Output of a DFT surrogate (not first-principles results).

At the ML-DFT-r2SCAN level, triclinic Ba₃Ga₃SbSi₂O₁₄ in P1̄, triclinic shows a phonon free energy at 600 K of -46 meV per atom.